According to ML-r²SCAN+rVV10 with HSE06 band edges, Al on Sn's site in SnTeS (P3m1) (remark: further charges may be stable) has a (0/1-) level relative to the valence band maximum of 0.23 eV.
According to ML-r²SCAN+rVV10, Zn3CaLa2Te6 (I4/m) has a shear modulus of 20.5 GPa.